Q: What does ML-r2SCAN+rVV10 with HSE06 band edges give for trigonal SiO₂(101̄0) on top of cubic VFeSb(110)?
A: The valence offset (film less substrate) is -3.73 eV.

Task: estimate the ML-HSE06 result for Ba5(PO4)3Br in P63/m.
Answer: electronic permittivity 2.86

Q: What does ML-r2SCAN+rVV10 give for hexagonal MoC(101̄0) deposited on cubic TiPtGe(100) (remark: this method failed a lab check)?
A: The work of separation is 3.48 J/m².

Q: What does ML-HSE06 give for Nb_{U} in O₃U in R3̄c (remark: further charges may be stable)?
A: The transition level above valence band (0/-1) is 1.20 eV.